Estimates only: a machine-learned model predicted what each named method would give, and no value below is a calculation or measurement. Some random noise has been added.

The ML-predicted r2SCAN number for the best-site segregation energy of P on a host lattice site at the interface between TiOs and Si(111) (remark: an idealized interface) is -0.91 eV.
With ML-predicted r2SCAN, the dopant segregation energy (best interface site relative to the semiconductor interior, negative if the interface is preferred) for one Sc atom in an interstitial position at the WGe2/Si(111) interface (remark: an idealized interface) is -1.83 eV.
This section concerns an extra Nb atom between lattice sites at the Si(111) face beneath a layer of Ir2Si (remark: an idealized interface), whose segregation energy (dopant energy at the best interface site minus that inside the semiconductor) in ML-predicted r2SCAN is -3.09 eV.
Based on ML-predicted r2SCAN, the interface segregation energy (referenced to the dopant inside the semiconductor, negative if the best interface site attracts it) for the Pt3Ga/Si(001) heterointerface hosting an extra Al atom between lattice sites (remark: an idealized interface) is estimated at -3.4 eV.
At the ML-predicted r2SCAN level, the interfacial segregation energy for the YGe/Si(001) interface with the Ag interstitial (remark: an idealized interface) is -1.9 eV.
Property: best-site segregation energy; system: substitutional C on the Si site at the interface of Si(001) with an overlayer of PdGe (remark: an idealized interface); ML-predicted r2SCAN value: -0.52 eV.
[ML-predicted r2SCAN] The bulk-to-interface segregation energy for one Ta atom in an interstitial position placed at the Sc3Si5-on-Si(001) interface (remark: an idealized interface) is -2.11 eV.
ML-predicted r2SCAN segregation energy (best interface site versus semiconductor bulk, negative values favour pile-up) for Sb substituting for Si at the buried interface of Zr5Ge3 (Mn5Si3 type)-covered SiGe(110) (remark: an idealized interface): -1.0 eV.
Here the best-site segregation energy (interface minus semiconductor interior) for N at a site normally held by Ge at the interface of Ge(001) with an overlayer of RhSi (remark: an idealized interface) is given by ML-predicted r2SCAN as -1.96 eV.
For the interfacial segregation energy of the NiSi/Ge(001) interface with N at an interstitial site (remark: an idealized interface), ML-predicted r2SCAN yields -2.09 eV.
Result for an extra Ti atom between lattice sites at the interface of Si(001) with an overlayer of a-Ga2O3 (remark: an idealized interface; a learned potential made the glass), ML-predicted r2SCAN level, interfacial segregation energy: -1.38 eV.
The ML-predicted r2SCAN data give the energy of segregation (dopant at the optimal interface site minus dopant in the semiconductor) for one S atom in an interstitial position at the interface that Si(001) forms with Zn (remark: an idealized interface) as about -2.5 eV.
The best-site segregation energy that ML-predicted r2SCAN assigns to substitutional Ga at the junction of Ru and Ge(111) (remark: an idealized interface) is about -0.5 eV.
Here the segregation energy (energy change on moving the dopant from inside the semiconductor to its most stable interface site) for an extra S atom between lattice sites at an interface site in the a-AlO1.29N0.14/Si(001) stack (remark: an idealized interface; a learned potential made the glass) is given by ML-predicted r2SCAN as -2.40 eV.
Modelling the Zn interstitial placed at the HfMo2-on-Si(001) interface (remark: an idealized interface) with ML-predicted r2SCAN, one finds that the energy of segregation (dopant at the optimal interface site minus dopant in the semiconductor) is -1.9 eV.
If ML-predicted r2SCAN is used for the NbB/Si(001) interface with an extra Ru atom between lattice sites (remark: an idealized interface), the resulting interface segregation energy is about -3.34 eV.
